ML-HSE06 on a learned potential's paths predicts that O vacancy migration in GaNbO4 (gallium niobate) (#13) (ion charge: -2, path: the easiest) has a migration barrier of 1.2 eV.
ML-r²SCAN on a learned potential's paths gives Sn vacancy migration in Sn (tin) (#191) (path: the easiest) a migration barrier of 0.2 eV.
ML-r²SCAN on a learned potential's paths predicts that interstitial Sc (Sc_{i}) diffusion in Sc2Se3 (scandium(III) selenide) (#70) (ion charge: 3, path: the easiest) has a migration barrier of 2.1 eV.
ML-r²SCAN on a learned potential's paths gives interstitial O (O_{i}) diffusion in Cu2SrBaO4 (#6) (path: the easiest) a migration barrier of 1.3 eV.
ML-r²SCAN on a learned potential's paths predicts that interstitial Si (Si_{i}) diffusion in Ba4SiP4 (#137) (ion charge: 3, path: the easiest) has a migration barrier of 1.0 eV.
ML-r²SCAN+rVV10 on a learned potential's paths gives Sb vacancy migration in Sb2S3 (antimony sulfide) (#62) (ion charge: 3, path: the easiest) a migration barrier of 0.9 eV.
ML-r²SCAN on a learned potential's paths predicts that Si vacancy migration in Nb9Zn2Si2Au2C4 (#156) (path: the easiest) has a migration barrier of 1.6 eV.
ML-r²SCAN on a learned potential's paths predicts that interstitial Cl (Cl_{i}) diffusion in AlCl3 (aluminium chloride) (#167) (ion charge: -1, path: the easiest) has a migration barrier of 0.1 eV.
ML-HSE06 on a learned potential's paths predicts that Mn migration by the interstitial mechanism in MnP4 (P21/c) (charge: 2, path: the easiest) has a migration barrier of 1.4 eV.
ML-HSE06 on a learned potential's paths gives Gd migration by the vacancy mechanism in GdTaO4 (I41/amd) (charge: 3, path: the easiest) a migration barrier of 2.5 eV.
ML-HSE06 on a learned potential's paths gives interstitial O (O_{i}) diffusion in TbP5O14 (#115) (ion charge: -2, path: the easiest) a migration barrier of 1.0 eV.
ML-r²SCAN on a learned potential's paths gives O vacancy migration in MgTlB5WO13 (#2) (ion charge: -2, path: the easiest) a migration barrier of 1.1 eV.
ML-r²SCAN on a learned potential's paths predicts that N vacancy migration in Y7GaN8 (#8) (ion charge: -3, path: the easiest) has a migration barrier of 1.9 eV.
ML-r²SCAN on a learned potential's paths predicts that Ge migration by the interstitial mechanism in Ca3Ge8Cu (R-3m) (path: the easiest) has a migration barrier of 0.2 eV.
ML-r²SCAN on a learned potential's paths predicts that Sn vacancy migration in orthorhombic lithium orthothiostannate (ion charge: 2, path: the easiest) has a migration barrier of 0.9 eV.
ML-r²SCAN on a learned potential's paths gives interstitial Th (Th_{i}) diffusion in Th2PdMo2 (#71) (path: the easiest) a migration barrier of 0.4 eV.
ML-r²SCAN+rVV10 on a learned potential's paths predicts that Mg vacancy migration in Mg5Te4Se (#52) (ion charge: 2, path: the easiest) has a migration barrier of 0.6 eV.
ML-r²SCAN on a learned potential's paths predicts that Cu vacancy migration in CuTiO3 (copper titanate) (#148) (ion charge: 2, path: the easiest) has a migration barrier of 1.1 eV.
ML-r²SCAN+rVV10 on a learned potential's paths predicts that Zn vacancy migration in Zn3HgTe4 (#215) (ion charge: 2, path: the easiest) has a migration barrier of 1.3 eV.
ML-HSE06 on a learned potential's paths predicts that O vacancy migration in Sc2O3 (scandia) (#206) (ion charge: -2, path: the easiest) has a migration barrier of 0.9 eV.
ML-r²SCAN on a learned potential's paths gives Sc vacancy migration in WCr2Sc3Gd3O18 (#1) (ion charge: 3, path: the easiest) a migration barrier of 2.0 eV.
ML-r²SCAN on a learned potential's paths gives interstitial H (H_{i}) diffusion in KC3ON4H (#43) (ion charge: 2, path: the easiest) a migration barrier of 0.4 eV.
ML-r²SCAN on a learned potential's paths predicts that Ag vacancy migration in AgGaO2 (silver gallium oxide) (#166) (ion charge: 1, path: the easiest) has a migration barrier of 0.5 eV.
ML-r²SCAN on a learned potential's paths gives interstitial Ge (Ge_{i}) diffusion in LuCsGeSe3 (#11) (ion charge: 2, path: the easiest) a migration barrier of 0.5 eV.